# Values estimated by a neural network for materials that may not exist (not simulated directly)

[ML-r2SCAN] Sc(OH)3 in R-3: enthalpy of formation = -2.1 eV per atom
[ML-r2SCAN+rVV10] orthorhombic LiSbTe2 in Pnma: enthalpy of formation = -0.5 eV per atom
[ML-r2SCAN+U] monoclinic AlFe(PO4)2 in P21/m: enthalpy of formation = -2.6 eV per atom
[ML-PBEsol] orthorhombic Nb3RhN (niobium rhodium nitride) in Cmmm: enthalpy of formation = -0.7 eV per atom
[ML-r2SCAN] tetragonal Ba7Bi2AsO2 in I4/mmm: enthalpy of formation = -1.7 eV per atom
[ML-r2SCAN] tetragonal Sc3Sn8 intermetallic in P4/mmm: enthalpy of formation = -0.3 eV per atom
[ML-r2SCAN] tetragonal Ca29La2O32 (calcium lanthanum oxide) in I4/mmm: enthalpy of formation = -3.2 eV per atom
[ML-r2SCAN+rVV10] orthorhombic Cu7Ga4Ge (copper gallium germanide) in Cmmm: enthalpy of formation = 0.0 eV per atom